Estimated by a model fitted to DFT

Q: What does surrogate HSE06 give for B on In's site next to N on O's site in bixbyite In2O3 (Ia-3)?
A: The binding energy (positive if they attract) (B_In(0) + N_O(+4) → B_In–N_O(+4)) is 1.89 eV.

Q: What does surrogate HSE06 give for Sr migration by the interstitial mechanism in GaP (F-43m) (zinc-blende, charge +2)?
A: The migration barrier is 1.5 eV.

Q: What does estimated HSE06 give for the S_N–Na_Si complex in Si₂N₂O (disilicon dinitride oxide) (Cmc2₁, no. 36) (remark: shallow levels aren't counted)?
A: The transition level above valence band (+1/0) is 0.76 eV.

Q: What does surrogate HSE06 give for In on Hf's site next to interstitial Mn in monoclinic HfO2 (P21/c)?
A: The binding energy (positive if they attract) (In_Hf(-1) + Mn_i(+5) → In_Hf–Mn_i(+4)) is 1.62 eV.

Q: What does ML-predicted HSE06 give for Co on C's site next to interstitial K in 4H-SiC (P63mc)?
A: The binding energy (positive if they attract) (between neutral defects) is 2.31 eV.

Task: estimate the ML-estimated HSE06 result for H on Si's site next to interstitial Cr in diamond cubic Si (Fd-3m).
Answer: binding energy (positive if they attract) (between neutral defects) 2.55 eV

Q: What does ML-HSE06 give for Fe on Al's site next to a vacancy of O in α-Al2O3 (R-3c)?
A: The binding energy (positive if they attract) (Fe_Al(0) + v_O(+2) → Fe_Al–v_O(+2)) is 0.42 eV.

Q: What does ML-HSE06 give for the Si_Ge–Mg_Ge complex in quartz-type germanium dioxide (remark: shallow levels aren't counted)?
A: The transition level above valence band (-1/-2) is 3.02 eV.

Task: estimate the surrogate HSE06 result for the Mo_Ga–Mo_Ga complex in cubic gallium arsenide.
Answer: binding energy (positive if they attract) (Mo_Ga(0) + Mo_Ga(0) → Mo_Ga–Mo_Ga(0)) 0.49 eV

Q: What does surrogate HSE06 give for the Crᵢ–V_N complex in wurtzite aluminum nitride (P6₃mc, no. 186)?
A: The binding energy (positive if they attract) (v_N(0) + Cr_i(0) → v_N–Cr_i(0)) is 2.71 eV.

Task: estimate the estimated HSE06 result for Ti migration by the interstitial mechanism in C (Fd-3m) (diamond-cubic, charge +1).
Answer: migration barrier 1.82 eV

Q: What does ML-predicted HSE06 give for the Ge_Si–Ca_Si complex in alpha-quartz silica (remark: shallow levels aren't counted)?
A: The transition level above valence band (-1/-2) is 3.2 eV.